Rough figures, taken from calculations and perturbed at random.

The approximate r2SCAN prediction for the association energy (positive = bound) for N_{O}• + N_{O}• ⇌ (N_{O}-N_{O})•• of the nitrogen-nitrogen pair (N_{O}–N_{O}) in HfO₂ (No. 29) is about 3.0 eV.
In this work, the association energy (positive = bound) for EF at midgap for the magnesium-zirconium pair (Mg_{Si}–Zr_{Si}) in low quartz (SiO₂) at the approximate HSE06 level is -0.01 eV.
The association energy (positive = bound) for Se_{As}• + Hᵢ′ ⇌ (Se_{As}-Hᵢ)× obtained with approximate r2SCAN for the selenium-hydrogen pair (Se_{As}–Hᵢ) in zinc-blende GaAs is about 0.74 eV.
The association energy (positive = bound) for Mo_{In}••• + Hᵢ• ⇌ (Mo_{In}-Hᵢ)•••• obtained with approximate PBE0 for the molybdenum-hydrogen pair (Mo_{In}–Hᵢ) in cubic In₂O₃ is about -0.9 eV.
We consider N on O's site next to interstitial H in monoclinic ZrO2 (P21/c), for which the approximate HSE06 association energy (positive = bound) for N_{O}′ + Hᵢ′ ⇌ (N_{O}-Hᵢ)′′ is about -0.25 eV.
With approximate HSE06, the association energy (positive = bound) for Al_{In}× + C_{O}•••• ⇌ (Al_{In}-C_{O})•••• for the aluminum-carbon pair (Al_{In}–C_{O}) in bixbyite In₂O₃ (remark: the host may rearrange around C_O(+4)) is about 1.28 eV.
For the hafnium-magnesium pair (Hf_{Ga}–Mg_{Ga}) in beta-Ga₂O₃, we find the approximate r2SCAN association energy (positive = bound) for Hf_{Ga}• + Mg_{Ga}× ⇌ (Hf_{Ga}-Mg_{Ga})• to be about -0.2 eV.
Property: association energy (positive = bound) for Sn_{Si}× + V_{Si}′′ ⇌ (Sn_{Si}-V_{Si})′′; system: Sn on Si's site next to a vacancy of Si in diamond cubic Si (Fd-3m) (remark: the host may rearrange around v_Si(-2)); approximate r2SCAN value: about 1.34 eV.
For a system consisting of the oxygen-vacancy pair (O_{N}–V_{N}) in wurtzite AlN (No. 186), the approximate PBE0 association energy (positive = bound) for O_{N}• + V_{N}′ ⇌ (O_{N}-V_{N})× is about 1.1 eV.
The table lists the approximate HSE06 association energy (positive = bound) for EF at midgap for the aluminum-zinc pair (Al_{Sn}–Zn_{Sn}) in rutile SnO₂ (remark: the host may rearrange around Al_Sn–Zn_Sn(-1)) as about 0.51 eV.
The association energy (positive = bound) for Sn_{Ga}• + Fᵢ× ⇌ (Sn_{Ga}-Fᵢ)• obtained with approximate r2SCAN for the tin-fluorine pair (Sn_{Ga}–Fᵢ) in ZnGaInO₄ (No. 10, atomically ordered alloy) (remark: F_i can rearrange into a lower defect) is 1.33 eV.
System: the hafnium-titanium pair (Hf_{Zr}–Ti_{Zr}) in monoclinic ZrO₂ (No. 14); functional: approximate PBE0; association energy (positive = bound) for Hf_{Zr}× + Ti_{Zr}• ⇌ (Hf_{Zr}-Ti_{Zr})•: 0.16 eV.
The approximate HSE06 prediction for the association energy (positive = bound) for Nᵢ× + Nᵢ• ⇌ (Nᵢ-Nᵢ)• of interstitial N next to interstitial N in wurtzite GaN (P63mc) is about 1.67 eV.
